{"compound": "non-crystalline Al52N28Zn20", "method": "ML-DFT-r2SCAN", "remark": "a learned potential made the glass", "density [g/cm^3]": 3.38}
{"compound": "tetragonal BiGa2S4", "space_group": "P4/nnc, No. 126", "system": "Cl substituting for S", "method": "ML-DFT-HSE06", "remark": "further charges may be stable", "charge-state transition level (+/0) referenced to the VBM [eV]": 2.34}
{"compound": "rhombohedral Cd2Ga5P5Se2", "space_group": "R3m, No. 160", "method": "ML-HSE06 with spin-orbit coupling where it matters, averaged at 300 K, over all directions", "direction-averaged hole mass from HSE06 [m₀]": 0.54}
{"compound": "trigonal InNb2S4", "space_group": "P3m1, No. 156", "method": "ML-r²SCAN+rVV10", "predicted electronic band gap [eV]": 0.00}
{"compound": "amorphous B83La17 oxynitride with 5% N", "method": "ML-r²SCAN+rVV10", "remark": "a learned potential made the glass", "Young's modulus of elasticity [GPa]": 57}
{"compound": "bilayer NbOsS4", "method": "ML-r²SCAN+rVV10", "remark": "this method failed a lab check", "work of separation [J m⁻²]": 0.370}
{"compound": "(110)-oriented orthorhombic Ir2Si3 surface", "space_group": "Pmn2_1, No. 31", "method": "ML-DFT-PBEsol", "surface energy γ [J m⁻²]": 1.73}
{"compound": "amorphous Ga93Ti5Y2 oxynitride with 31% N", "method": "ML-DFT-HSE06", "remark": "a learned potential made the glass", "predicted E_g including tail states [eV]": 3.21}
{"compound": "MgAg(110) [Pm-3m]/tellurium trioxide (01-12) [R-3c] interface", "method": "ML-r²SCAN+rVV10 with HSE06 band edges", "remark": "this method failed a lab check", "n-type Schottky barrier [eV]": -0.22}
{"compound": "monoclinic Ga4SiO8", "space_group": "C2/m, No. 12", "system": "F substituting for O", "method": "ML-DFT-HSE06", "remark": "further charges may be stable", "charge-state transition level (+/0) referenced to the VBM [eV]": 4.33}
{"compound": "Ta2Al3Fe6B2", "space_group": "Im-3m", "method": "ML-DFT-r2SCAN", "bulk elastic modulus [GPa]": 177}
{"compound": "monoclinic KIn3Ga28Se21S12", "space_group": "Pm, No. 6", "method": "ML-r²SCAN+rVV10", "bulk elastic modulus [GPa]": 29.8}